Calculated results with some random noise added

Task: estimate the approximate HSE06 result for In on Zn's site next to N on Se's site in sphalerite ZnSe.
Answer: binding energy with the Fermi level at the conduction band's bottom 0.74 eV

Q: What does approximate r2SCAN give for Co migration by the interstitial mechanism in LaAlO3 in R-3c (rhombohedral, charge 0, unpaired electrons: 1)?
A: The hopping barrier for long-range diffusion (in all three dimensions) is 1.38 eV.

Task: estimate the approximate HSE06 result for Sc substituting for Hf next to W substituting for Hf in monoclinic HfO2 in P21/c.
Answer: pair binding energy (Sc_Hf(0) + W_Hf(+2) → Sc_Hf–W_Hf(+2)) 0.19 eV

Task: estimate the approximate HSE06 result for a nearest-neighbor pair of C on the O site and As replacing a Si atom in alpha-quartz SiO2 in P3221 (remark: As_Si–C_O(+4) may not be converged; As_Si–C_O can rearrange into a lower defect; the host may rearrange around As_Si–C_O(+2); the host may rearrange around As_Si–C_O(+4)).
Answer: ε(+4/+2) referenced to the valence band edge 1.01 eV

Task: estimate the approximate HSE06 result for the Si_Al-Si_Al complex in alpha-Al2O3 in R-3c.
Answer: defect-pair binding energy for Si_Al(-1) + Si_Al(-1) → Si_Al–Si_Al(-2) 2.2 eV

Task: estimate the approximate HSE06 result for a vacancy left by a missing O atom and one Si atom in place of a host Zr atom on neighbouring sites in monoclinic ZrO2.
Answer: association energy for Si_Zr(0) + v_O(+2) → Si_Zr–v_O(+2) 0.87 eV

Task: estimate the approximate HSE06 result for the nearest-neighbour pair of Ge occupying one Si site and the P_Si substitutional defect in 4H-SiC.
Answer: pair binding energy at total charge +1 0.23 eV

Task: estimate the approximate HSE06 result for substitutional antimony on the silicon sublattice paired with a C_i interstitial in silicon.
Answer: ε(0/-1) referenced to the valence band edge 0.96 eV

Q: What does approximate HSE06 give for Fe on the Ga site next to substitutional Zr on the Ga sublattice in β-Ga2O3?
A: The complex binding energy with E_F at the host's own trapped hole's level is -0.24 eV.

Q: What does approximate HSE06 give for a single S atom replacing N directly beside substitutional Si on the Al site in wurtzite AlN (remark: at or just beyond a band edge in HSE06)?
A: The 0/-2 level, VBM-referenced is 6.33 eV.

Q: What does approximate HSE06 give for a zinc vacancy beside silver replacing a zinc atom in wurtzite ZnO?
A: The complex binding energy with E_F at mid-gap is 0.68 eV.

Task: estimate the approximate r2SCAN result for the 0 state of diffusing Zn interstitials in GaAs (zinc-blende).
Answer: kinetic barrier to long-range diffusion (in all three dimensions) 1.51 eV

Q: What does approximate HSE06 give for a single Si atom replacing Ga paired with a single N interstitial at nearest-neighbour distance in wurtzite GaN in P63mc?
A: The E(+1/0) − E_VBM is 1.7 eV.

Q: What does approximate HSE06 give for the 1NN complex of the Si_As substitutional defect with Si at a site normally held by As in cubic BAs in F-43m?
A: The E_B (neutral) is 0.3 eV.

Q: What does approximate HSE06 give for As on the C site next to As replacing a C atom in cubic diamond (C)?
A: The binding energy at E_F = the valence band's top is -3.36 eV.

Q: What does approximate HSE06 give for F on O's site next to N on O's site in HfZrO4 in Pc (an ordered alloy)?
A: The pair binding energy (F_O(0) + N_O(-1) → F_O–N_O(-1)) is 0.09 eV.

Task: estimate the approximate HSE06 result for the Si-on-In substitution as a nearest neighbour of the Ti_In substitutional defect in bixbyite In2O3.
Answer: association energy for Si_In(+1) + Ti_In(+1) + h⁺ → Si_In–Ti_In(+3) 0.5 eV

Task: estimate the approximate r2SCAN result for vacancy-mediated Ge_Ti (V_Ti partner), q = -4 in rutile TiO2.
Answer: migration barrier (along [0 0 1]) 1.6 eV

Task: estimate the approximate r2SCAN result for diffusing Zn interstitials carrying total charge +2 in BN (zinc-blende).
Answer: diffusion barrier (in all three dimensions) 1.9 eV

Q: What does approximate HSE06 give for the Zn_Ga-V_Ga pair in crystalline InGaZnO4, with Ga and Zn ordered in rows (remark: the host may rearrange around Zn_Ga–v_Ga(0); the host may rearrange around Zn_Ga–v_Ga(-1))?
A: The E(0/-1) − E_VBM is 1.38 eV.

Q: What does approximate HSE06 give for C on Si's site next to a vacancy of Si in beta-Si3N4 in P63/m (remark: the host may rearrange around C_Si–v_Si(-1); the host may rearrange around C_Si–v_Si(-2); C_Si–v_Si can rearrange into a lower defect)?
A: The charge transition level (-1/-2) below the conduction band minimum is 3.52 eV.